# Neural-network predictions for known or invented materials (not calculations)

[ML-DFT-r2SCAN] NbMnNi₄ (#12): K/G = 2.4
[ML-r2SCAN+rVV10] Sr₃LaSe₄ (#65): K/G = 1.6
[ML-DFT-r2SCAN] Ti₅As₂Te (#63): K/G = 2.0
[ML-DFT-r2SCAN] SmZnW₂O₈ (#2): K/G = 2.4
[ML-DFT-r2SCAN] V₁₂Co₃Ni (#47): K/G = 2.0
[ML-r2SCAN+U] Nb₂O(PO₄) (#40): K/G = 2.4
[ML-r2SCAN+rVV10] C₁₀H₆Br₆HgN₂ (#12): K/G = 2.7
[ML-DFT-r2SCAN] Zr₂W₃B₃ (#127): K/G = 1.5
[ML-DFT-r2SCAN] Na₄La₂Bi₂MoSe₇ (#162): K/G = 1.8
[ML-DFT-r2SCAN] V₂Al₃ (#43): K/G = 1.5
[ML-DFT-r2SCAN] MnTa6C3O6 (C2/m): K/G = 2.0
[ML-DFT-r2SCAN] Y2NiGe4O12 (P-1): K/G = 2.3
[ML-r2SCAN+rVV10] C9H12Ag3S (P21): K/G = 2.5
[ML-r2SCAN+rVV10] Cs₂Ca₄Mg₂SnSe₉ (#62): K/G = 1.8
[ML-DFT-r2SCAN] TmCu₄Au₂ (#65): K/G = 4.0
[ML-DFT-r2SCAN] Ba4MgTa3O12 (Im-3m): K/G = 1.7